Predictions of a model fitted to DFT for known or invented materials:

Task: estimate the ML-r2SCAN meta-GGA result for Y4Pd3Cu in Pmm2.
Answer: universal anisotropy factor A$_U$ 0.51

Q: What does ML-r2SCAN meta-GGA give for AgIn$_3$Zn$_2$ in P4/mmm?
A: The universal anisotropy factor A$_U$ is 1.48.

Q: What does ML-r2SCAN meta-GGA give for CaGa$_2$Ru$_2$ in I4/mmm?
A: The universal anisotropy factor A$_U$ is 0.60.

Q: What does ML-r²SCAN+rVV10 give for Ca2RhInBi4 in Amm2?
A: The universal anisotropy factor A$_U$ is 1.49.